{"compound": "TiIn6CuRh15W4", "space_group": "P-4, no. 81", "method": "ML-r2SCAN", "shear modulus [GPa]": 80}
{"compound": "amorphous Ir17Al12B36N35", "method": "ML-r2SCAN", "remark": "a learned potential made the glass; the modulus is about 15% above a fully relaxed glass's", "Young's modulus [GPa]": 139}
{"compound": "Mg3NiSb", "space_group": "P63/m, no. 176", "system": "(21-30) surface plane", "method": "ML-RPBE", "surface energy [J/m2]": 0.5}
{"compound": "potassium peroxide (110) on top of copper indium sulfide (101)", "method": "ML-r²SCAN+rVV10", "remark": "this method failed a lab check", "work of separation [J/m²]": 0.8}
{"compound": "BiSc3Te6", "space_group": "P2/m", "method": "ML-r²SCAN+rVV10", "electron effective mass [m_e]": 0.8}
{"compound": "SrPd2SnBi", "space_group": "P4/nmm, no. 129", "method": "ML-r2SCAN", "plasma frequency [eV]": 4.7}
{"compound": "interface of Cd0.75Zn0.25Se with Ga0.6875In0.3125Sb, (001) orientation, at the in-plane lattice constant of GaSb", "method": "ML-HSE06 + SOC", "remark": "this method failed a lab check", "hole barrier from the first layer into the second [eV]": -1.5}
{"compound": "samarium copper oxide", "space_group": "P4/mmm, no. 123", "method": "ML-HSE06", "remark": "4f levels left out", "predicted band gap [eV]": 2.7}